Estimates, from a fitted model

For each compound: ML-estimated indentation hardness [GPa]; ML-estimated melting temperature [kelvin]
Ta0.03V0.97C 30.7, 3037
HoCr2Ge2 (space group I4/mmm) 4.34, 1654
YbRh3B0.3C0.7 4.95, 1688
Cu6Ca2As5 (space group I4/mmm) 2.81, 1222
Cr5NiS8 (space group F-43m) 5.1, 1487
Ni0.93Cu0.07 1.68, 1608
BeErNdO3 9.3, 2145
CrTa2O2 13.4, 2184
TiTaZrHfSrC5 18.6, 2916
Mg3Se 1.48, 1266
TaSm3O7 8.4, 2465
Ta0.9Sc0.1C0.93 28.4, 3704
Pt0.75Rh0.25 0.79, 1902
Mn3AlSi2Ni4 6.4, 1445
YbSi12 8.6, 1274
CuAl3Nb5 8.3, 1834
Mn2Ge 5.0, 1212
Ta1.4Mn0.6C0.985 (space group P-3m1) 10.9, 2560
Mn2Ga2SiMo3 7.3, 1707
Fe7Zr6 7.2, 1640
Gd2.985Nd0.015Fe1.994Cr0.006Ga3O12 11.6, 1861
Ag12Sb4S13 1.13, 766
In3Ca8 1.47, 1126
LiGeRhS4 3.66, 1189
Zr2.4Ni2Sn0.6 (space group P42/mnm) 9.1, 1673
Sn9IrNi10 (space group Pm-3m) 5.7, 1302
NbCs2NaTe4 0.95, 979
Cl2TiAl (space group Fm-3m) 2.09, 891
Ir0.93Pt0.03Cu0.01Te1.98S0.04Bi0.009Cr0.001 (space group P-3m1) 1.95, 1440
Hf0.6Nb0.4B2 19.5, 3441
Ru5Y2B4 11.3, 2111
ScClSe 2.04, 1413